{"compound": "In4O7", "space_group": "P-1, #2", "method": "ML-r2SCAN+U", "Debye temperature Θ_D based on the mean phonon frequency ⟨ω⟩ [K]": 632}
{"compound": "KYSe2", "space_group": "R-3m, #166", "method": "ML-r2SCAN+rVV10", "Debye temperature Θ_D based on the mean phonon frequency ⟨ω⟩ [K]": 255}
{"compound": "Ba14SrCa7As7O9", "space_group": "Imm2, #44", "method": "ML-r2SCAN+rVV10", "Debye temperature Θ_D based on the mean phonon frequency ⟨ω⟩ [K]": 296}
{"compound": "ScPtZn", "space_group": "Pnma", "method": "ML-r2SCAN", "Debye temperature Θ_D based on the mean phonon frequency ⟨ω⟩ [K]": 280}
{"compound": "Ta2Pd3S8", "space_group": "Pbam, #55", "method": "ML-r2SCAN", "Debye temperature Θ_D based on the mean phonon frequency ⟨ω⟩ [K]": 454}
{"compound": "ZnRuWO6", "space_group": "P42nm, #102", "method": "ML-r2SCAN", "Debye temperature Θ_D based on the mean phonon frequency ⟨ω⟩ [K]": 718}
{"compound": "NaSbSe2", "space_group": "R-3m, #166", "method": "ML-r2SCAN", "Debye temperature Θ_D based on the mean phonon frequency ⟨ω⟩ [K]": 215}
{"compound": "iron vanadate", "space_group": "Imma, #74", "method": "ML-r2SCAN+U", "Debye temperature Θ_D based on the mean phonon frequency ⟨ω⟩ [K]": 761}
{"compound": "cesium tantalate", "space_group": "P21/c, #14", "method": "ML-r2SCAN", "Debye temperature Θ_D based on the mean phonon frequency ⟨ω⟩ [K]": 604}
{"compound": "Mg2Te", "space_group": "Pnma", "method": "ML-r2SCAN", "Debye temperature Θ_D based on the mean phonon frequency ⟨ω⟩ [K]": 286}
{"compound": "CaMnTeO6", "space_group": "P4212, #90", "method": "ML-r2SCAN+U", "Debye temperature Θ_D based on the mean phonon frequency ⟨ω⟩ [K]": 780}
{"compound": "sodium dihydrogen phosphide", "space_group": "C2/c, #15", "method": "ML-r2SCAN", "Debye temperature Θ_D based on the mean phonon frequency ⟨ω⟩ [K]": 1280}
{"compound": "Ta7VCu12S32", "space_group": "Pbam, #55", "method": "ML-r2SCAN", "Debye temperature Θ_D based on the mean phonon frequency ⟨ω⟩ [K]": 439}
{"compound": "Ba5V3Te12Cl", "space_group": "P63/m, #176", "method": "ML-r2SCAN", "Debye temperature Θ_D based on the mean phonon frequency ⟨ω⟩ [K]": 204}
{"compound": "LaNiGe", "space_group": "I41md, #109", "method": "ML-r2SCAN", "Debye temperature Θ_D based on the mean phonon frequency ⟨ω⟩ [K]": 246}
{"compound": "erbium selenite", "space_group": "P-1, #2", "method": "ML-r2SCAN", "Debye temperature Θ_D based on the mean phonon frequency ⟨ω⟩ [K]": 676}
{"compound": "Ra2Bi2O5", "space_group": "P21/c", "method": "ML-r2SCAN", "Debye temperature Θ_D based on the mean phonon frequency ⟨ω⟩ [K]": 410}
{"compound": "BaCaTa2O7", "space_group": "Immm, #71", "method": "ML-r2SCAN", "Debye temperature Θ_D based on the mean phonon frequency ⟨ω⟩ [K]": 635}
{"compound": "Co6CrO8", "space_group": "Fm-3m, #225", "method": "ML-r2SCAN+U", "Debye temperature Θ_D based on the mean phonon frequency ⟨ω⟩ [K]": 666}
{"compound": "LaFe3Si2", "space_group": "P63/mmc, #194", "method": "ML-r2SCAN", "Debye temperature Θ_D based on the mean phonon frequency ⟨ω⟩ [K]": 405}
{"compound": "Co3B7O13Br", "space_group": "F222", "method": "ML-r2SCAN+U", "Debye temperature Θ_D based on the mean phonon frequency ⟨ω⟩ [K]": 1160}
{"compound": "B5W4O16", "space_group": "P1, #1", "method": "ML-r2SCAN+U", "Debye temperature Θ_D based on the mean phonon frequency ⟨ω⟩ [K]": 1051}
{"compound": "Ba3SiSe5", "space_group": "I4/mcm, #140", "method": "ML-r2SCAN+rVV10", "Debye temperature Θ_D based on the mean phonon frequency ⟨ω⟩ [K]": 261}
{"compound": "Hg2CdSeTe2", "space_group": "Cmc21, #36", "method": "ML-r2SCAN+rVV10", "Debye temperature Θ_D based on the mean phonon frequency ⟨ω⟩ [K]": 182}